Surrogate-model predictions

## hafnon (hafnium silicate), tellurium substitutional on oxygen next to the sodium interstitial
estimated HSE06 results
E<sub>b</sub> (positive = bound) for (Te<sub>O</sub>–Na<sub>i</sub>)<sup>-1</sup> formed from Te<sub>O</sub><sup>0</sup> + Na<sub>i</sub><sup>-1</sup>: 1.32 eV

## hexagonal gallium nitride, carbon substitutional on nitrogen next to an antimony substitutional on gallium
ML-HSE06 results
E<sub>b</sub> (positive = bound) for neutral defects: 3.96 eV

## Si2N2O (space group Cmc21), N on O's site next to Si on O's site
ML-estimated HSE06 results
E<sub>b</sub> (positive = bound) for (N<sub>O</sub>–Si<sub>O</sub>)<sup>+3</sup> formed from N<sub>O</sub><sup>+1</sup> + Si<sub>O</sub><sup>+2</sup>: 2.05 eV

## c-indium oxide, iron substitutional on indium next to a molybdenum substitutional on indium
surrogate HSE06 results
E<sub>b</sub> (positive = bound) for Fermi level at the host's own trapped hole's level: -0.23 eV

## 4H-SiC (space group P63mc), As on C's site next to interstitial N
ML-estimated HSE06 results
E<sub>b</sub> (positive = bound) for (As<sub>C</sub>–N<sub>i</sub>)<sup>+2</sup> formed from As<sub>C</sub><sup>+1</sup> + N<sub>i</sub><sup>+1</sup>: -0.65 eV

## rock-salt magnesium oxide, rhenium substitutional on magnesium next to a rhenium substitutional on magnesium
ML-estimated HSE06 results
E<sub>b</sub> (positive = bound) for (Re<sub>Mg</sub>–Re<sub>Mg</sub>)<sup>+3</sup> formed from Re<sub>Mg</sub><sup>+1</sup> + Re<sub>Mg</sub><sup>+2</sup>: -0.33 eV

## diamond cubic silicon (space group Fd-3m), substitutional magnesium atom next to the carbon interstitial
estimated HSE06 results
E<sub>b</sub> (positive = bound) for (Mg<sub>Si</sub>–C<sub>i</sub>)<sup>-1</sup> formed from Mg<sub>Si</sub><sup>-1</sup> + C<sub>i</sub><sup>0</sup>: 1.64 eV

## wurtzite zinc oxide (space group P6<sub>3</sub>mc), tin substitutional on zinc next to the lithium interstitial
ML-HSE06 results
E<sub>b</sub> (positive = bound) for (Sn<sub>Zn</sub>–Li<sub>i</sub>)<sup>+3</sup> formed from Sn<sub>Zn</sub><sup>+2</sup> + Li<sub>i</sub><sup>+1</sup>: -0.95 eV

## monoclinic IGZO (space group P2/m), tin substitutional on gallium next to the cobalt interstitial, an ordered alloy
estimated HSE06 results
E<sub>b</sub> (positive = bound) for E<sub>F</sub> at midgap: -0.85 eV

## HfO2 (space group Pca21), N on O's site next to Sc on Hf's site
surrogate HSE06 results
E<sub>b</sub> (positive = bound) for (N<sub>O</sub>–Sc<sub>Hf</sub>)<sup>+3</sup> formed from N<sub>O</sub><sup>+4</sup> + Sc<sub>Hf</sub><sup>-1</sup>: 1.38 eV

## beta-silicon nitride, phosphorus substitutional on silicon next to a rhenium substitutional on silicon
surrogate HSE06 results
E<sub>b</sub> (positive = bound) for (P<sub>Si</sub>–Re<sub>Si</sub>)<sup>+1</sup> formed from P<sub>Si</sub><sup>+1</sup> + Re<sub>Si</sub><sup>0</sup>: 0.36 eV

## zinc-blende ZnS (space group F-43m), silver substitutional on zinc next to a zirconium substitutional on zinc
ML-estimated HSE06 results
E<sub>b</sub> (positive = bound) for neutral defects: 2.27 eV